Surrogate-model predictions

formula	space group	case	method	remark	result
monoclinic HfO2	-	Li-vacancy pair (Li_Hf–V_O)	ML-hybrid DFT (HSE06)	-	E_bind (isolated defects minus complex) for (Li_Hf–V_O)^{-} from Li_Hf^{3-} + V_O^{2+} 2.6 eV
4H-SiC	P63mc, No. 186	Cl-N pair (Cl_C–N_i)	estimated hybrid DFT (HSE06)	-	E_bind (isolated defects minus complex) for (Cl_C–N_i)^{-} from Cl_C^{0} + N_i^{-} 1.36 eV
diamond cubic Si	Fd-3m	vacancy of Si next to interstitial Fe	estimated hybrid DFT (HSE06)	-	E_bind (isolated defects minus complex) for (V_Si–Fe_i)^{0} from V_Si^{-} + Fe_i^{+} 2.1 eV
tetragonal ZrO2	-	migration of the Ru interstitial, charge state +3	ML-predicted DFT (r2SCAN)	-	migration barrier 2.64 eV
θ-Al2O3	-	migration of the Mn interstitial, charge state +3	surrogate DFT (r2SCAN)	-	migration barrier 0.9 eV
wurtzite ZnO	-	Si-Li pair (Si_Zn–Li_i)	ML-estimated hybrid DFT (HSE06)	-	E_bind (isolated defects minus complex) for (Si_Zn–Li_i)^{3+} from Si_Zn^{2+} + Li_i^{+} -1.03 eV
monoclinic Ga2O3	-	F-Fe pair (F_O–Fe_i)	estimated hybrid DFT (HSE06)	shallow levels aren't counted	(3+/2+) defect level above the top of the valence band 1.68 eV
argutite (GeO2)	-	Cl-F pair (Cl_O–F_O)	surrogate hybrid DFT (HSE06)	shallow levels aren't counted	(2+/0) defect level above the top of the valence band 3.65 eV
bixbyite In2O3	Ia-3, No. 206	Ga-vacancy pair (Ga_In–V_In)	estimated hybrid DFT (HSE06)	shallow levels aren't counted	(0/3-) defect level above the top of the valence band 2.16 eV
wurtzite GaN	P63mc, No. 186	Hf-vacancy pair (Hf_Ga–V_Ga)	estimated hybrid DFT (HSE06)	shallow levels aren't counted	(-/2-) defect level above the top of the valence band 1.83 eV
h-BN	P63/mmc	C on N's site next to Sc on B's site	ML-estimated hybrid DFT (HSE06)	shallow levels aren't counted	acceptor ionization energy (0/-) 2.59 eV
β-Si3N4	P63/m	Zn on Si's site next to a vacancy of Si	surrogate hybrid DFT (HSE06)	-	E_bind (isolated defects minus complex) for neutral pair from neutral constituents 1.8 eV